Estimated by a model fitted to DFT

orthorhombic hafnium dioxide (space group #29), pair made of a Fe-on-Hf substitution and a Ti-on-Hf substitution (FeHf–TiHf); ML-estimated HSE06; association energy for Fe_Hf′′ + Ti_Hf^× -> (Fe_Hf-Ti_Hf)′′ (> 0 is attractive): 0.18 eV
4H-silicon carbide, pair made of a B-on-C substitution and a S-on-Si substitution (BC–SSi); ML-predicted HSE06; association energy for B_C′ + S_Si^× -> (B_C-S_Si)′ (> 0 is attractive): 1 eV